Surrogate-model predictions

Calculations on W replacing a Ga atom paired with the Ga vacancy in monoclinic Ga2O3 with ML-estimated HSE06 (remark: shallow levels aren't counted) yield a ε(-1/-2) above the valence band maximum of 3.61 eV. Calculations on a complex of a Ga_N substitution and zinc at an aluminum site in wurtzite AlN with ML-predicted HSE06 yield a binding energy (positive if they attract) (Ga_N(0) + Zn_Al(-1) → Ga_N–Zn_Al(-1)) of 0.48 eV. With estimated HSE06, we obtain for the N_O substitutional defect and one Ca atom in place of a host Sc atom on neighbouring sites in bixbyite Sc2O3 a binding energy of the pair in charge state +4 of 1.1 eV. With estimated HSE06, we obtain for N migration by the interstitial mechanism in Al2O3 (space group R-3c) (corundum, charge -1) an activation energy for migration of 1.97 eV. With ML-HSE06, we obtain for an extra, interstitial N atom beside La substituting for Hf in monoclinic HfO2 a binding energy (positive if they attract) (La_Hf(-1) + N_i(+3) → La_Hf–N_i(+2)) of 1.22 eV. With estimated HSE06, we obtain for the Be_Ga-Cr_i pair in In0.5Ga0.5As, with In and Ga in alternate (001) planes (the real alloy is mostly random) a binding energy with pair and constituents neutral of 1.18 eV. With surrogate r2SCAN, we obtain for the Nb interstitial, q = 0 in SiGe (ordered zinc-blende) an activation energy for migration of 2.06 eV. Calculations on B on the Hf sublattice next to a single W atom replacing Hf in HfZrO4 (space group Pc) (an ordered alloy) with surrogate HSE06 yield an association energy for B_Hf(-1) + W_Hf(-1) → B_Hf–W_Hf(-2) of 0.14 eV. With estimated HSE06, we obtain for the P_Si-H_i pair in diamond cubic Si (space group Fd-3m) (remark: shallow levels aren't counted) a location of ε(+2/0) above the valence band edge of 0.08 eV. With ML-HSE06, we obtain for interstitial H paired with Re occupying one Ti site at nearest-neighbour distance in rutile TiO2 a pair binding energy (Re_Ti(+2) + H_i(+1) → Re_Ti–H_i(+3)) of -0.01 eV. Calculations on Mg on Ti's site next to Sb on Sr's site in tetragonal SrTiO3 (space group I4/mcm) with estimated HSE06 yield a binding energy evaluated at mid-gap of 0.49 eV. With ML-HSE06, we obtain for the Cl_As-Li_i pair in cubic BAs (space group F-43m) a pair binding energy at total charge +1 of 0.46 eV. Calculations on one As atom in place of a host Ge atom immediately neighbouring the Zn-on-Ge substitution in germanium with ML-predicted HSE06 yield a pair binding energy for a Fermi level at the conduction band's bottom of 0.87 eV. Calculations on the Zr_Zn-V_Zn complex in InGaZnO4 (space group P2/m) (an ordered alloy) with ML-estimated HSE06 yield a complex binding energy, Zr_Zn(+2) + v_Zn(0) → Zr_Zn–v_Zn(+2) of 0.59 eV. Calculations on Pd in interstitial configuration in the 0 charge state in AlAs (space group F-43m) (zinc-blende) with ML-predicted r2SCAN yield an activation energy for migration of 0.47 eV. With ML-estimated HSE06, we obtain for Al interstitial with charge +3 in MoS2 (space group P63/mmc) (bulk 2H) a migration energy of 1.2 eV. Calculations on the K interstitial with one Co atom in an interstitial position as its nearest neighbour in zinc-blende ZnS (space group F-43m) with ML-estimated HSE06 yield an energy gain upon Co_i(+1) + K_i(+1) → Co_i–K_i(+2) of -0.22 eV. With ML-predicted HSE06, we obtain for an iodine atom occupying a nitrogen site paired with a strontium atom occupying a gallium site in wurtzite GaN (remark: shallow levels aren't counted) a ε(+2/+1) referenced to the valence band edge of 0.19 eV. With estimated HSE06, we obtain for substitutional Sn on the Si site in the first coordination shell of a vacancy left by a missing O atom in α-quartz SiO2 a charge-neutral pair binding energy of 1.89 eV. Calculations on Cl on C's site next to interstitial Ni in 4H-SiC (space group P63mc) with ML-HSE06 yield a Fermi-level-dependent binding energy at the conduction band's bottom of 0.98 eV. Calculations on P substituting for Se adjacent to one Mg atom in place of a host W atom in 2H-WSe2 with estimated HSE06 yield a binding energy in the neutral charge state of 0.76 eV. With ML-predicted HSE06, we obtain for Fe substituting C and migrating via a C vacancy with charge +2 in C (space group Fd-3m) (diamond-cubic) an activation energy for migration of 8.44 eV. With ML-estimated r2SCAN, we obtain for Ru interstitial carrying total charge +1 in ZnTe (space group F-43m) (zinc-blende) a migration energy of 0.7 eV. Calculations on the Ga_i defect immediately neighbouring one Ta atom in place of a host Ga atom in zinc-blende GaAs with estimated HSE06 yield a complex binding energy for total charge +3 of 0.12 eV. Calculations on substitutional Br on the Ni sublattice diffusing with a Ni vacancy in orthorhombic NiSi with surrogate r2SCAN yield an activation energy for migration of 2.19 eV. Calculations on substitutional S on the O site and As occupying one Y site side by side in cubic Y2O3 (space group Ia-3) with ML-predicted HSE06 (remark: shallow levels aren't counted) yield a (-2/-3) level measured from the valence band maximum of 5.4 eV. Calculations on the +3 state of Re interstitial in ZrO2 (space group P21/c) (monoclinic) with estimated r2SCAN yield a migration enthalpy of 3.1 eV. With estimated HSE06, we obtain for interstitial iron beside a Re_Si substitution in β-Si3N4 a binding energy (positive if they attract) (between neutral defects) of 1.15 eV. With ML-estimated r2SCAN, we obtain for Pt_i^0 in SnO2 (space group P42/mnm) (rutile) a migration enthalpy of 0.63 eV. Calculations on the Mg_Ga-C_i complex in cubic GaP with surrogate HSE06 (remark: shallow levels aren't counted) yield a thermodynamic -2/-3 level above the valence band of 2.23 eV. With ML-r2SCAN, we obtain for the F interstitial in Ir (fcc) a diffusion barrier of 1.18 eV. With ML-estimated HSE06, we obtain for the nearest-neighbour pair of a single K interstitial and the F-on-O substitution in quartz-type GeO2 a complex binding energy for total charge 0 of 1.5 eV.